Surrogate-model predictions

compound; symmetry; system; method; remark; result
orthorhombic Si2N2O; -; complex of In substituting for Si and an O_N substitution; ML-predicted HSE06; -; binding energy of the 0 complex 1.74 eV
MgO; Fm-3m; I occupying one O site and F occupying one O site side by side; ML-estimated HSE06; -; binding energy of the +2 complex -0.12 eV
3C-SiC; -; B on C's site next to I on C's site; surrogate HSE06; shallow levels aren't counted; +2/+1 ionization level above the VBM 1.85 eV
α-quartz SiO2; -; Al_Si-H_i pair; ML-HSE06; -; pair binding energy (Al_Si(0) + H_i(+1) → Al_Si–H_i(+1)) 0.51 eV
HfO2; P21/c; Si atom at an interstitial site [0], monoclinic; estimated r2SCAN; -; kinetic barrier to long-range diffusion 2.32 eV
bixbyite Sc2O3; -; Fe interstitial beside F substituting for O; ML-estimated HSE06; shallow levels aren't counted; +2/+1 level, VBM-referenced 3.63 eV
GaAs; F-43m; interstitial W carrying total charge 0, zinc-blende; ML-estimated r2SCAN; -; activation energy for migration 1.38 eV
c-Si; -; one Cr atom in place of a host Si atom directly beside one Sn atom in place of a host Si atom; ML-HSE06; -; binding energy for Cr_Si(+1) + Sn_Si(0) → Cr_Si–Sn_Si(+1) 0.25 eV
Hf0.5Zr0.5O2 in hafnia's polar orthorhombic form, with Hf and Zr in alternate (001) planes; -; La on Zr's site next to Ta on Zr's site; estimated HSE06; shallow levels aren't counted; thermodynamic charge transition level (+2/+1) from the valence band 0.42 eV
hexagonal lanthanum sesquioxide; -; Sr at the La position adjacent to vanadium at an interstitial site; estimated HSE06; shallow levels aren't counted; E_CBM - E(2+/3+) 4.07 eV
rutile GeO2; -; single C atom replacing O as a nearest neighbour of the Ga-on-Ge substitution; surrogate HSE06; shallow levels aren't counted; transition level above valence band (+5/+3) 1.12 eV
bulk 2H-WS2; -; Ti substituting for W next to Ti replacing a W atom; ML-predicted HSE06; -; association energy for Ti_W(-1) + Ti_W(-1) → Ti_W–Ti_W(-2) -0.16 eV
SiGe; F-43m; migration of interstitial selenium, ordered zinc-blende, charge -2; ML-r2SCAN; -; hopping barrier for long-range diffusion 1.26 eV
cubic diamond (C); -; Li_i-Mn_i complex; ML-HSE06; shallow levels aren't counted; position of the +2/+1 level above the VBM 2.31 eV
monoclinic ZrO2; -; In_Zr-N_O pair; ML-estimated HSE06; -; binding energy when E_F lies at the conduction band's bottom -0.17 eV
GaN; P63mc; Ga-site Nb with an adjacent Ga vacancy in charge state -2, wurtzite; ML-predicted r2SCAN; -; hopping barrier for long-range diffusion 2.46 eV
ZrSiO4; I41/amd; nearest-neighbor pair of a Cr_i interstitial and a Ti atom occupying a Si site; ML-predicted HSE06; shallow levels aren't counted; 0/-1 thermodynamic level (from VBM) 5.11 eV
zinc-blende InP; -; C substituting for In paired with an extra, interstitial Na atom; ML-HSE06; shallow levels aren't counted; E_C − ε(+2/0) 0.49 eV
Al2O3; -; interstitial Co atoms, q = +2, θ-phase; ML-predicted r2SCAN; -; migration energy 0.46 eV
CuAu-I ordered InGaAs2; P-4m2; complex of a Lu atom occupying an In site and Sc substituting for In, an ordered alloy; estimated HSE06; -; binding energy of the complex formed via Lu_In(0) + Sc_In(0) → Lu_In–Sc_In(0) -0.02 eV
bixbyite In2O3; -; interstitial K with Sr occupying one In site as its nearest neighbour; surrogate HSE06; -; binding energy (positive if they attract) (Sr_In(-1) + K_i(+1) → Sr_In–K_i(0)) 0.54 eV
BAs; F-43m; vacancy-mediated carbon diffusion, zinc-blende, on B's site, paired with a vacancy of B, charge +2; surrogate r2SCAN; -; rate-limiting migration barrier 3.68 eV
wurtzite AlN; P63mc; nearest-neighbor pair of Re substituting for Al and Mg replacing an Al atom; ML-estimated HSE06; -; stabilization energy of the pair in Mg_Al(-1) + Re_Al(+2) → Mg_Al–Re_Al(+1) 1.06 eV
bulk hexagonal BN; -; nearest-neighbor pair of a Nb_B substitution and N replacing a B atom; surrogate HSE06; shallow levels aren't counted; transition level above valence band (+2/+1) 1.42 eV
β-Ga2O3; -; 1NN complex of substitutional Mo on the Ga site with the N-on-O substitution; ML-predicted HSE06; -; charge-conserving binding energy for Mo_Ga(+3) + N_O(+1) → Mo_Ga–N_O(+4) -0.82 eV
diamond-cubic Ge; Fd-3m; Te_Ge-Ti_Ge complex; ML-estimated HSE06; -; binding energy at E_F = the valence band's top 0.27 eV
wurtzite ZnO; -; La on Zn's site next to interstitial Zn; ML-HSE06; -; fixed-charge binding energy for La_Zn(+1) + Zn_i(+2) → La_Zn–Zn_i(+3) -0.86 eV
β-Si3N4; P63/m; niobium at a silicon site beside an Ag_Si substitution; surrogate HSE06; shallow levels aren't counted; transition level above valence band (+1/0) 0.36 eV
rhombohedral LaAlO3; -; Fe on La's site next to Ga on Al's site; surrogate HSE06; -; binding energy (positive if they attract) (Fe_La(-1) + Ga_Al(0) → Fe_La–Ga_Al(-1)) 0.06 eV
zinc-blende GaSb; -; complex of substitutional F on the Sb sublattice and Si substituting for Ga; estimated HSE06; shallow levels aren't counted; thermodynamic charge transition level (+3/+1) from the valence band 0 eV
zinc-blende ZnTe; -; missing Zn atom beside a Mg atom occupying a Zn site; ML-predicted HSE06; -; pair binding energy (Mg_Zn(0) + v_Zn(0) → Mg_Zn–v_Zn(0)) 0.21 eV
HfSiO4; I41/amd; Sb on the Si sublattice directly beside Zn substituting for Si; ML-estimated HSE06; shallow levels aren't counted; CBM-referenced depth of ε(+2/+1) 7.03 eV